Estimates for ideal, clean interfaces

* W (110) [Im-3m] on tetragonal Nb5Ge3 (211): surrogate r²SCAN+rVV10 ideal work of separation (W_sep) 4.62 J/m2
* P63/mmc Ti3AlC2(0001) on I41md NbP(103): surrogate r²SCAN+rVV10 ideal work of separation (W_sep) 4.24 J/m2
* cubic Co2MnGe (110) on rhombohedral AlF3 (10-14): surrogate r²SCAN+rVV10 (remark: this method failed a lab check: work of separation) ideal work of separation (W_sep) 0.53 J/m2
* cubic LaH2 (111) on trigonal TiTe2 (0001): surrogate r²SCAN+rVV10 ideal work of separation (W_sep) 1.25 J/m2
* hexagonal MoP (10-11) on orthorhombic CsS (011): surrogate r²SCAN+rVV10 (remark: this method failed a lab check: work of separation) ideal work of separation (W_sep) 0.72 J/m2
* Pnnm NiSb2(010) on R-3m NaTmS2(0001): surrogate r²SCAN+rVV10 (remark: this method failed a lab check: work of separation) ideal work of separation (W_sep) 0.38 J/m2
* Fm-3m BaF2(110) on P3m1 CuScS2(11-20): surrogate r²SCAN+rVV10 ideal work of separation (W_sep) 0.94 J/m2
* cubic Ni3Si (111) on rhombohedral Sr3V2O8 (0001): surrogate r²SCAN+rVV10 (remark: this method failed a lab check: work of separation) ideal work of separation (W_sep) 0.61 J/m2
* tetragonal Hf2Ge (101) on tetragonal In (101): surrogate r²SCAN+rVV10 ideal work of separation (W_sep) 2.08 J/m2
* cubic HfB12 (100) on cubic CsH (100): surrogate r²SCAN+rVV10 (remark: this method failed a lab check: work of separation) ideal work of separation (W_sep) 0.69 J/m2
* cubic FeNi3 (110) on TaN (10-10) [P-62m]: surrogate r²SCAN+rVV10 ideal work of separation (W_sep) 4.01 J/m2
* monoclinic ZnWO4 (010) on rhombohedral GaBO3 (10-11): surrogate r²SCAN+rVV10 ideal work of separation (W_sep) 0.9 J/m2
* tetragonal NbP (001) on monoclinic TaAs2 (20-1): surrogate r²SCAN+rVV10 ideal work of separation (W_sep) 3.6 J/m2
* cubic Pd (110) on orthorhombic CuSe2 (001): surrogate r²SCAN+rVV10 ideal work of separation (W_sep) 2.52 J/m2
* cubic HoS (100) on hexagonal CoSn (0001): surrogate r²SCAN+rVV10 ideal work of separation (W_sep) 2 J/m2
* tetragonal LuVO4 (100) on tetragonal TbVO4 (100): surrogate r²SCAN+rVV10 ideal work of separation (W_sep) 1.66 J/m2
* cubic BAs (110) on tetragonal BaTiO3 (210): surrogate r²SCAN+rVV10 ideal work of separation (W_sep) 0.94 J/m2
* orthorhombic YGe3 (010) on orthorhombic Li2PdO2 (001): surrogate r²SCAN+rVV10 (remark: this method failed a lab check: work of separation) ideal work of separation (W_sep) 2.27 J/m2
* hexagonal NbN (10-10) on hexagonal Ti2AlN (0001): surrogate r²SCAN+rVV10 ideal work of separation (W_sep) 4.97 J/m2
* cubic VH2 (110) on tetragonal PdHg (111): surrogate r²SCAN+rVV10 ideal work of separation (W_sep) 2.3 J/m2
* tetragonal GdVO4 (100) on monoclinic V2O5 (001): surrogate r²SCAN+rVV10 ideal work of separation (W_sep) 0.69 J/m2
* monoclinic MgV2O6 (001) on orthorhombic PtO2 (010): surrogate r²SCAN+rVV10 ideal work of separation (W_sep) 1.87 J/m2
* hexagonal LaGa2 (0001) on cubic Ni (111): surrogate r²SCAN+rVV10 ideal work of separation (W_sep) 3.74 J/m2
* trigonal IrGe4 (0001) on cubic ZrW2 (111): surrogate r²SCAN+rVV10 ideal work of separation (W_sep) 4.1 J/m2
* trigonal PdTe2 (0001) on tetragonal CuAu (001): surrogate r²SCAN+rVV10 ideal work of separation (W_sep) 1.98 J/m2
* cubic Al (111) on cubic Mo (110): surrogate r²SCAN+rVV10 ideal work of separation (W_sep) 4.39 J/m2
* tetragonal In (110) on tetragonal MgSb2O6 (100): surrogate r²SCAN+rVV10 (remark: this method failed a lab check: work of separation) ideal work of separation (W_sep) 1.25 J/m2
* tetragonal NbP (103) on orthorhombic CaTi2O4 (001): surrogate r²SCAN+rVV10 ideal work of separation (W_sep) 1.63 J/m2
* hexagonal Tm (10-10) on cubic Pt (111): surrogate r²SCAN+rVV10 ideal work of separation (W_sep) 5.24 J/m2
* Pt3Sn(111) on Ti-ended TiB2(0001) (aluminium diboride structure): surrogate r²SCAN+rVV10 (remark: this method has passed no lab check, and failed one on pairs that react) separation work 5.18 J/m2
* cubic La2O3 (110) on orthorhombic RuAl2 (111): surrogate r²SCAN+rVV10 ideal work of separation (W_sep) 1.77 J/m2
* cubic DyH2 (111) on tetragonal CsN3 (112): surrogate r²SCAN+rVV10 (remark: this method failed a lab check: work of separation) ideal work of separation (W_sep) 0.56 J/m2